Estimated by a model fitted to DFT

At the ML-predicted r2SCAN level, Pd_Zr bound to a nearest-neighbour Zr vacancy in rock-salt ZrN shows a migration energy of 3.09 eV. At the surrogate r2SCAN level, vacancy-mediated W_In (V_In partner) in the -2 charge state in InP [F-43m] (zinc-blende) shows a migration barrier of 2.03 eV. According to estimated HSE06, the Ga interstitial with charge 0 in Ge (diamond-cubic) has a rate-limiting migration barrier of 0.92 eV. According to estimated r2SCAN, the +1 state of mobile interstitial Hf in wurtzite BeO has a hopping barrier for long-range diffusion of 1.68 eV. At the ML-estimated r2SCAN level, the Re interstitial carrying total charge 0 in wurtzite AlN shows a migration barrier of 1.59 eV. According to ML-estimated r2SCAN, diffusing Ta interstitials carrying total charge +5 in rhombohedral LaAlO3 has a migration barrier of 3.57 eV. According to ML-predicted r2SCAN, K substituting Si and migrating via a Si vacancy in CoSi2 [Fm-3m] (fluorite-type) has an energy barrier for diffusion (excluding formation) of 2.25 eV. At the surrogate HSE06 level, the P interstitial, q = +1 in GeO2 [P42/mnm] (rutile) shows a long-range migration barrier of 1.55 eV. According to ML-predicted HSE06, Ni_i carrying total charge +2 in SiC [P63mc] (4H) has a migration barrier of 2.44 eV. At the estimated r2SCAN level, vacancy-mediated H diffusion in NiSi2 [Fm-3m] (fluorite-type, on Si's site, paired with a vacancy of Si) shows a hopping barrier for long-range diffusion of 1.33 eV. At the ML-estimated r2SCAN level, B in interstitial configuration in the +1 charge state in ZnO (wurtzite) shows a migration barrier of 1.09 eV. At the ML-predicted r2SCAN level, vacancy-assisted Sb on Ni sites (with V_Ni) in NiSi [Pnma] (orthorhombic) shows an energy barrier for diffusion (excluding formation) of 2.38 eV. At the estimated r2SCAN level, mobile interstitial Co in charge state 0 in anatase TiO2 shows a migration barrier of 0.61 eV. According to surrogate r2SCAN, interstitial Pd atoms [+2] in SiGe, ordered as zinc blende (the real alloy is random) has a migration energy of 0.66 eV. At the ML-estimated HSE06 level, interstitially diffusing Ga in the +3 charge state in zinc-blende ZnTe shows an activation energy for migration of 1.11 eV. At the ML-predicted HSE06 level, diffusing As interstitials with charge +5 in crystalline InGaZnO4, with Ga and Zn ordered in rows shows a migration barrier of 1.92 eV. At the estimated r2SCAN level, interstitial Cd in the 0 charge state in tetragonal ZrO2 shows an activation energy for migration of 1.38 eV. According to ML-estimated r²SCAN, vanadium migration by the interstitial mechanism in Si [Fd-3m] (diamond-cubic, charge -1) has a migration barrier of 1.44 eV. At the ML-r2SCAN level, the +2 state of Pt atom at an interstitial site in bulk hexagonal BN shows a migration energy of 0.55 eV. At the ML-estimated r2SCAN level, tellurium hopping via vacancies in TiC [Fm-3m] (rock-salt, on C's site, paired with a vacancy of C) shows a migration barrier of 5.08 eV. At the ML-predicted r2SCAN level, Fe_Ti–V_Ti pair in Ti [P63/mmc] (hcp) shows a rate-limiting migration barrier of 0.7 eV. According to ML-estimated r2SCAN, C on the Al site paired with a Al vacancy [-2] in θ-Al2O3 has an activation energy for migration of 3.49 eV. At the surrogate r2SCAN level, Si(i)(+2) in AlAs (zinc-blende) shows a migration barrier of 1.05 eV. According to ML-HSE06, Ba(La) diffusing via V(La) in charge state -4 in La2O3 (hexagonal) has a migration barrier of 1.81 eV. According to ML-estimated r2SCAN, the interstitial Sn atom [0] in ZrSiO4 [I41/amd] (zircon-type) has a migration barrier of 0.38 eV. At the estimated r2SCAN level, interstitial Mn in the +1 charge state in hafnon, HfSiO4 shows a migration barrier of 0.61 eV. According to ML-HSE06, mobile interstitial Hf in charge state +2 in CdTe (zinc-blende) has a migration barrier of 1.28 eV. According to ML-r2SCAN, vacancy-assisted Te on O sites (with V_O) [0] in HfO2 [Pca21] (polar orthorhombic) has a migration barrier of 3.03 eV. According to ML-r2SCAN, diffusing Re interstitials [+1] in YF3 [Pnma] (orthorhombic) has a migration energy of 1.58 eV. According to ML-r2SCAN, interstitial Br diffusion in CaF2 [Fm-3m] (fluorite-type, charge -1) has a migration barrier of 0.76 eV. According to ML-estimated r2SCAN, the Pd interstitial [+2] in LiTaO3 (rhombohedral) has an activation energy for migration of 1.82 eV. According to surrogate r2SCAN, Re(i) [+1] in In2O3 [Ia-3] (bixbyite) has a migration enthalpy of 1.95 eV.